# Neural-network predictions for known or invented materials (not simulated directly)

* GaN(0001)/Ti2Pd3 interface: ML-r²SCAN with HSE06 band edges (remark: this method failed a lab check) n-type barrier height 0.6 eV
* Ta2FePoTeAuO12 [P-31c, No. 163]: ML-r²SCAN electron band mass 2.4 m0
* RhRuHfSc [F-43m, No. 216]: ML-r²SCAN predicted band gap E_g 0.0 eV
* CaMg7Cd56O64 [Cm]: ML-r²SCAN predicted band gap E_g 0.6 eV
* HfMg2S4 [Ama2, No. 40]: ML-HSE predicted band gap E_g 2.5 eV
* CoMgO2 [P3m1, No. 156], (11-20) slab, from the bulk band edges: ML-r²SCAN VBM depth below vacuum 4.6 eV
* Pd15Fe3In2Sr4 [I4/mmm, No. 139]: ML-r²SCAN bulk modulus K 103 GPa
* Im-3m Fe(111) on P21/m In6S7(001): ML-r²SCAN+rVV10 (remark: this method failed a lab check) work per unit area to separate the interface into two free surfaces 2.2 J m⁻²
* W(O) alloy at 450 K: ML-r²SCAN segregation free energy at grain boundaries (ΔF_seg) -3.2 eV
* non-crystalline Al2O3–HfO2–ZrO2–SiO2 (21.2 mol% Al2O3, 42.4 mol% HfO2, 30.3 mol% ZrO2, 6.1 mol% SiO2): ML-r²SCAN with HSE06's shift (remark: a learned potential made the glass; this method failed a lab check) predicted Tauc bandgap E_g 5.5 eV
* AuSn on ZnSe(110): ML-r²SCAN energy per unit interface area 0.7 J m⁻²
* non-crystalline Ge45Te24As23Sb8: ML-r²SCAN+rVV10 (remark: a learned potential made the glass) mass per unit volume 5.4 g/cm³
* RuIBr2Cl [Cmcm, No. 63]: ML-r²SCAN+rVV10 electron band mass 3 m0
* amorphous Si57Zr19Al16P8 oxide: ML-r²SCAN (remark: a learned potential made the glass) zero-frequency dielectric constant 6.1
* non-crystalline Se43Ga32In25: ML-r²SCAN with HSE06's shift (remark: a learned potential made the glass; this method failed a lab check) predicted Tauc bandgap E_g 0.8 eV
* AlInSnO5 [P2/m]: ML-r²SCAN+rVV10 electron band mass 0.3 m0
* In0.0625Al0.6875Ga0.25Sb/Al0.6875Ga0.3125Sb heterojunction, pseudomorphic on AlP0.3125Sb0.6875(110): ML-HSE06 with spin–orbit coupling (remark: this method failed a lab check) CBM of Al0.6875Ga0.3125Sb relative to In0.0625Al0.6875Ga0.25Sb 0.0 eV
* ZnMgTeS [R3m, No. 160], (11-20) slab: ML-r²SCAN surface formation energy 0.4 J m⁻²
* trigonal CaMg2Sb2(0001) covered by bcc Cr(100), fit 2: ML-r²SCAN+rVV10 with HSE06 band edges (remark: this method failed a lab check) n-type barrier height 0.2 eV
* Ti10Hg7N6 [R3m]: ML-r²SCAN bulk modulus K 134 GPa
* Rh2Ca2Ba [P4/mbm, No. 127]: ML-r²SCAN ħω_p 2.2 eV
* diamond(111)/Ni4B3 interface: ML-r²SCAN with HSE06 band edges (remark: this method failed a lab check) n-type barrier height 4.4 eV
* AgZn8AlTe2Se8 [I-42d, No. 122]: ML-HSE06 with spin-orbit coupling where it matters, over all directions electron band mass 0.15 m0
* Bi22Ag3Ni6In13Zn3 [Cm, No. 8], (11-2) slab: ML-r²SCAN+rVV10 surface formation energy 0.6 J m⁻²